Task: estimate the ML-DFT-HSE06 result for melt-quenched amorphous Al–Sb–Te–Se (11 at.% Al, 12 at.% Sb, 41 at.% Te and 36 at.% Se) (remark: a learned potential made the glass).
Answer: predicted bandgap without tail states 1.4 eV

Q: What does ML-DFT-r2SCAN give for the (001) surface of LaZn3Ga2 (space group P-42m)?
A: The electron work function is 3.3 eV.

Q: What does ML-r2SCAN+rVV10 give for O3P (space group Im-3m)?
A: The elastic shear modulus is 55 GPa.

Q: What does ML-DFT-r2SCAN give for TaSn12Se3 (space group R3c)?
A: The bulk resistivity at room temperature is 129 uOhm cm.

Q: What does ML-DFT-r2SCAN give for a (110)-oriented surface of Ba$_2$La$_2$O$_5$ (space group #55)?
A: The surface energy σ is 0.7 J/m2.

Task: estimate the ML-DFT-r2SCAN result for the (Ge_Pt + Pt_Ge) defect complex in La$_3$Pt$_2$Cu$_2$Ge$_4$ (space group #71) (charge: 0).
Answer: close anti-site pair energy 0.2 eV

Q: What does ML-HSE06 with spin–orbit coupling give for GaN/CdSe on InP(001) (remark: this method failed a lab check)?
A: The E$_c$(second layer) - E$_c$(first layer) is -0.5 eV.

Q: What does ML-DFT-HSE06 give for PdTi$_3$ (space group #221)?
A: The predicted VBM–CBM gap is 0.0 eV.

Q: What does ML-r2SCAN+rVV10 give for melt-quenched amorphous La-Si-Sn-O-N (cation ratio La:Si:Sn = 49:31:20, N/(N+O) = 0.34) (remark: a learned potential made the glass)?
A: The density is 5.5 g/cc.

Task: estimate the ML-r2SCAN+rVV10 result for Sc5Bi4Se (space group Pmma).
Answer: predicted VBM–CBM gap 0.0 eV

Q: What does ML-DFT-r2SCAN give for Ca$_5$Pd$_2$Bi (space group #140)?
A: The incompressibility is 38 GPa.

Task: estimate the ML-DFT-r2SCAN result for BaCl2·H2Se (space group Pnma).
Answer: conduction-band effective mass 0.9 mₑ

Q: What does ML-DFT-r2SCAN give for the (Al_Sr + Sr_Al) defect complex in Sr$_3$Al (space group #59) (charge: 0)?
A: The close anti-site pair energy is 1.9 eV.

Task: estimate the ML-r2SCAN with HSE06 band edges result for a substitutional zirconium impurity at the lanthanum site ($\mathrm{Zr_{La}}$) in La$_2$O$_2$(SO$_4$) (space group #15) (in the growth that favours it most) (remark: further charges may be stable).
Answer: E$_{form}$ (E$_F$ at midgap) 1.0 eV

Q: What does ML-DFT-r2SCAN give for Sc2Pt2SnTe (space group I-42d)?
A: The clamped-ion permittivity ε$_∞$ computed with the r2SCAN functional is 17.

Task: estimate the ML-r2SCAN+rVV10 with HSE06 band edges result for the MgF$_2$(100)/SrCN$_2$(01-12) interface.
Answer: E$_v$(film) - E$_v$(substrate) -4.7 eV